compound	space group	theory	VBM depth below vacuum [eV]
KAg2Be2F7(0001)	R32, #155	ML-r²SCAN	5.70
Ca2Pt3O8(20-1)	C2/m, #12	ML-r²SCAN	4.49